Surrogate-model predictions

LaCu2(10-11) on YSi(111)
functional: ML-r²SCAN+rVV10
ideal work of separation (W_sep): 1.95 J m⁻²

F-43m AlP(110) on Fm-3m PbS(100)
functional: ML-r²SCAN+rVV10
ideal work of separation (W_sep): 0.81 J m⁻²

Ru(0001) on TiAl3(001)
functional: ML-r²SCAN+rVV10
ideal work of separation (W_sep): 4.88 J m⁻²

Im-3m Mo(100) on P-3m1 CaCd2P2(10-11)
functional: ML-r²SCAN+rVV10
remark: this method failed a lab check: work of separation
ideal work of separation (W_sep): 2.66 J m⁻²

SeO2(100) on Ba4Sb2O(001)
functional: ML-r²SCAN+rVV10
ideal work of separation (W_sep): 0.77 J m⁻²

TaMoN(001) on Sn(110)
functional: ML-r²SCAN+rVV10
ideal work of separation (W_sep): 1.31 J m⁻²

TiAl3(112) on Li(110)
functional: ML-r²SCAN+rVV10
ideal work of separation (W_sep): 1.69 J m⁻²

Y3Ge5(010) on PtSi(011)
functional: ML-r²SCAN+rVV10
ideal work of separation (W_sep): 1.83 J m⁻²